# ML estimates for real and hypothetical materials

[ML-r2SCAN with HSE06's shift] melt-quenched amorphous Sn-Ga-W-O (cation ratio Sn:Ga:W = 45:44:11) (remark: a learned potential made the glass; this method failed a lab check): estimated Tauc gap = 3.27 eV
[ML-r2SCAN with HSE06's shift] melt-quenched amorphous Sc-Zr-O (cation ratio Sc:Zr = 67:33) (remark: a learned potential made the glass; this method failed a lab check): estimated Tauc gap = 5.25 eV
[ML-r2SCAN with HSE06's shift] melt-quenched amorphous Si32.3B3.4Al2.3O39.7N22.3 (remark: a learned potential made the glass; this method failed a lab check): estimated Tauc gap = 5.40 eV
[ML-r2SCAN with HSE06's shift] amorphous Ge27Sb12S61 (remark: a learned potential made the glass; this method failed a lab check): estimated Tauc gap = 1.93 eV
[ML-r2SCAN with HSE06's shift] melt-quenched amorphous Zr17.8Y16.2Sc5.5O45.4N15.1 (remark: a learned potential made the glass; this method failed a lab check): estimated Tauc gap = 3.57 eV
[ML-r2SCAN with HSE06's shift] melt-quenched amorphous La-doped PbO (15 cation % La) (remark: a learned potential made the glass; this method failed a lab check): estimated Tauc gap = 2.58 eV
[ML-r2SCAN with HSE06's shift] melt-quenched amorphous arsenic-antimony-selenium (6 at.% As, 24 at.% Sb and 70 at.% Se) (remark: a learned potential made the glass; this method failed a lab check): estimated Tauc gap = 1.25 eV
[ML-r2SCAN with HSE06's shift] melt-quenched amorphous (Ti0.64Hf0.28Si0.08)O2 (remark: a learned potential made the glass; this method failed a lab check): estimated Tauc gap = 4.16 eV